ML estimates for known or invented materials.

We ran ML-HSE06 + SOC on a Ga0.3125In0.6875P/Cd0.0625Mg0.9375S0.8125Te0.1875 heterostructure on In0.375Ga0.625As(001) (remark: this method failed a lab check) and found that its ΔE_c (Cd0.0625Mg0.9375S0.8125Te0.1875 relative to In0.6875Ga0.3125P) is 0.69 eV.

We ran ML-HSE06 + SOC on Zn0.25Cd0.75Se/Cd0.5625Mg0.4375S0.1875Se0.8125 on InP(001) (remark: this method failed a lab check) and found that its ΔE_c (Cd0.5625Mg0.4375S0.1875Se0.8125 relative to Zn0.25Cd0.75Se) is 0.37 eV.

We ran ML-HSE06 + SOC on a Ga0.4375In0.5625P/Al0.125Ga0.875As0.625P0.375 heterostructure on GaAs(110) (remark: this method failed a lab check) and found that its ΔE_c (Al0.125Ga0.875As0.625P0.375 relative to In0.5625Ga0.4375P) is 0.08 eV.

When an InP/GaSb0.8125P0.1875 heterostructure on GaSb(001) is calculated with ML-HSE06 + SOC (remark: this method failed a lab check), the ΔE_c (GaP0.1875Sb0.8125 relative to InP) is 0.27 eV.

We ran ML-HSE06 + SOC on InP/Zn0.25Cd0.125Mg0.625S0.875Te0.125 on AlAs0.8125P0.1875(110) (remark: this method failed a lab check) and found that its ΔE_c (Zn0.25Cd0.125Mg0.625S0.875Te0.125 relative to InP) is 0.46 eV.

We ran ML-HSE06 + SOC on a GaAs/ZnTe0.5Se0.5 heterostructure on GaAs(001) (remark: this method failed a lab check) and found that its ΔE_c (ZnSe0.5Te0.5 relative to GaAs) is 0.47 eV.

We ran ML-HSE06 + SOC on In0.5625Ga0.4375As/AlAs0.3125P0.0625Sb0.625 on InP(001) (remark: this method failed a lab check) and found that its ΔE_c (AlAs0.3125P0.0625Sb0.625 relative to In0.5625Ga0.4375As) is 0.90 eV.

We ran ML-HSE06 + SOC on a GaN/In0.1875Al0.125Ga0.6875N heterostructure on Al0.1875Ga0.8125N(0001) (remark: this method failed a lab check) and found that its ΔE_c (In0.1875Al0.125Ga0.6875N relative to GaN) is -0.39 eV.

When In0.3125Ga0.6875P/GaAs0.125P0.875 on GaAs(001) is calculated with ML-HSE06 + SOC (remark: this method failed a lab check), the ΔE_c (GaAs0.125P0.875 relative to In0.3125Ga0.6875P) is -0.18 eV.

We ran ML-HSE06 + SOC on a CdTe0.25S0.75/GaAs heterostructure on InP(001) (remark: this method failed a lab check) and found that its ΔE_c (GaAs relative to CdS0.75Te0.25) is 0.16 eV.

When an In0.1875Al0.125Ga0.6875As/GaSb0.4375As0.5625 heterostructure on GaAs0.8125P0.1875(001) is calculated with ML-HSE06 + SOC (remark: this method failed a lab check), the ΔE_c (GaAs0.5625Sb0.4375 relative to In0.1875Al0.125Ga0.6875As) is 0.20 eV.

We ran ML-HSE06 + SOC on a Ga0.75In0.25Sb/In0.4375Al0.5625As0.5625Sb0.4375 heterostructure on In0.25Ga0.75Sb(001) (remark: this method failed a lab check) and found that its ΔE_c (In0.4375Al0.5625As0.5625Sb0.4375 relative to In0.25Ga0.75Sb) is 0.12 eV.

We ran ML-HSE06 + SOC on an InAs0.125P0.4375Sb0.4375/Cd0.625Hg0.375Se heterostructure on InAs(001) (remark: this method failed a lab check) and found that its ΔE_c (Hg0.375Cd0.625Se relative to InAs0.125P0.4375Sb0.4375) is -0.50 eV.

When a GaAs/GaSb0.25As0.75 heterostructure on GaAs0.375P0.625(001) is calculated with ML-HSE06 + SOC (remark: this method failed a lab check), the ΔE_c (GaAs0.75Sb0.25 relative to GaAs) is -0.05 eV.

When Si0.09375Ge0.90625/Si0.6875Ge0.3125 on AlAs0.71Sb0.29(110) is calculated with ML-HSE06 + SOC (remark: this method failed a lab check), the ΔE_c (Si0.6875Ge0.3125 relative to Si0.09375Ge0.90625) is -0.10 eV.

We ran ML-HSE06 + SOC on Al0.5625Ga0.4375P/AlAs0.625P0.375 on GaP(001) (remark: this method failed a lab check) and found that its ΔE_c (AlAs0.625P0.375 relative to Al0.5625Ga0.4375P) is -0.22 eV.

When an AlAs/Ga0.625In0.375P heterostructure on GaAs0.375P0.625(001) is calculated with ML-HSE06 + SOC (remark: this method failed a lab check), the ΔE_c (In0.375Ga0.625P relative to AlAs) is 0.37 eV.

When In0.1875Ga0.8125Sb/In0.625Ga0.375As0.1875Sb0.8125 on In0.3125Al0.6875Sb(001) is calculated with ML-HSE06 + SOC (remark: this method failed a lab check), the ΔE_c (In0.625Ga0.375As0.1875Sb0.8125 relative to In0.1875Ga0.8125Sb) is -0.20 eV.

We ran ML-HSE06 + SOC on an AlN/In0.0625Al0.75Ga0.1875N heterostructure on GaN(0001) (remark: this method failed a lab check) and found that its ΔE_c (In0.0625Al0.75Ga0.1875N relative to AlN) is -0.72 eV.

When GaAs/Si0.9375Ge0.0625 on Si0.34375Ge0.65625(001) is calculated with ML-HSE06 + SOC (remark: this method failed a lab check), the ΔE_c (Si0.9375Ge0.0625 relative to GaAs) is -0.60 eV.

We ran ML-HSE06 + SOC on a Ga0.5625In0.4375As/Al0.9375In0.0625As heterostructure on InP(001) (remark: this method failed a lab check) and found that its ΔE_c (In0.0625Al0.9375As relative to In0.4375Ga0.5625As) is 0.65 eV.

When a GaSb/In0.25Al0.5Ga0.25Sb heterostructure on GaSb(001) is calculated with ML-HSE06 + SOC (remark: this method failed a lab check), the ΔE_c (In0.25Al0.5Ga0.25Sb relative to GaSb) is 0.39 eV.

We ran ML-HSE06 + SOC on a Ga0.875Al0.125As/Ge0.875Si0.125 heterostructure on AlAs(110) (remark: this method failed a lab check) and found that its ΔE_c (Si0.125Ge0.875 relative to Al0.125Ga0.875As) is -0.08 eV.

When In0.375Ga0.625As/In0.8125Al0.1875P on AlAs0.125Sb0.875(001) is calculated with ML-HSE06 + SOC (remark: this method failed a lab check), the ΔE_c (In0.8125Al0.1875P relative to In0.375Ga0.625As) is 0.61 eV.

When an In0.4375Ga0.5625As0.1875P0.8125/In0.375Al0.625As0.4375P0.5625 heterostructure on GaAs(001) is calculated with ML-HSE06 + SOC (remark: this method failed a lab check), the ΔE_c (In0.375Al0.625As0.4375P0.5625 relative to In0.4375Ga0.5625As0.1875P0.8125) is 0.09 eV.

We ran ML-HSE06 + SOC on In0.5625Al0.125Ga0.3125As/In0.1875Al0.75Ga0.0625As0.5Sb0.5 on GaAs(001) (remark: this method failed a lab check) and found that its ΔE_c (In0.1875Al0.75Ga0.0625As0.5Sb0.5 relative to In0.5625Al0.125Ga0.3125As) is 0.42 eV.

We ran ML-HSE06 + SOC on a Cd0.875Zn0.125Se/Hg0.1875Cd0.125Mg0.6875Se heterostructure on Zn0.5625Cd0.4375Se(001) (remark: this method failed a lab check) and found that its ΔE_c (Hg0.1875Cd0.125Mg0.6875Se relative to Zn0.125Cd0.875Se) is 0.41 eV.

We ran ML-HSE06 + SOC on AlAs/ZnS0.625Se0.25Te0.125 on GaAs(001) (remark: this method failed a lab check) and found that its ΔE_c (ZnS0.625Se0.25Te0.125 relative to AlAs) is -0.09 eV.

When GaAs0.625Sb0.375/AlAs0.5625Sb0.4375 on In0.125Al0.875Sb(001) is calculated with ML-HSE06 + SOC (remark: this method failed a lab check), the ΔE_c (AlAs0.5625Sb0.4375 relative to GaAs0.625Sb0.375) is 0.70 eV.

We ran ML-HSE06 + SOC on InAs0.8125Sb0.1875/In0.4375Al0.5625As0.5Sb0.5 on InP(001) (remark: this method failed a lab check) and found that its ΔE_c (In0.4375Al0.5625As0.5Sb0.5 relative to InAs0.8125Sb0.1875) is 1.00 eV.

We ran ML-HSE06 + SOC on a Cd0.625Hg0.375Se/Al0.125In0.875As heterostructure on AlSb(001) (remark: this method failed a lab check) and found that its ΔE_c (In0.875Al0.125As relative to Hg0.375Cd0.625Se) is 0.23 eV.

When a GaSb0.625P0.375/GaP heterostructure on GaSb(001) is calculated with ML-HSE06 + SOC (remark: this method failed a lab check), the ΔE_c (GaP relative to GaP0.375Sb0.625) is -0.34 eV.